Formula & Method & Remark & Mean bond length [Å] \\
\hline
a-Ni$_{0.4}$Te$_{0.28}$S$_{0.18}$Sb$_{0.14}$ & ML-r²SCAN+rVV10 & a learned potential made the glass & 2.559 \\
glassy Sb$_4$Se$_{89}$S$_7$ (at.%) & ML-r²SCAN+rVV10 & a learned potential made the glass & 2.372 \\
amorphous Co78Ta15Si7 & ML-r2SCAN & a learned potential made the glass & 2.571 \\
amorphous B42Nb37Ge21 oxide & ML-r²SCAN+rVV10 & a learned potential made the glass & 1.731 \\